Machine-learning estimates, not calculations

1. AgGaTe2 (101) (I-42d) on a SrS (100) (Fm-3m) substrate: ML-predicted r²SCAN+rVV10 ideal work of separation (W_sep) 0.34 J/m^2
2. Fm-3m PtIn2(111) on Fd-3m Pd13Te3(111): ML-predicted r²SCAN+rVV10 ideal work of separation (W_sep) 2.96 J/m^2
3. CoGe2 (201) (Cmce) on a TlCl (100) (Pm-3m) substrate: ML-predicted r²SCAN+rVV10 (remark: this method failed a lab check: work of separation) ideal work of separation (W_sep) 0.39 J/m^2
4. Si2N2O (100) (Cmc2_1) on an IrF3 (01-12) (R-3c) substrate: ML-predicted r²SCAN+rVV10 ideal work of separation (W_sep) 3.53 J/m^2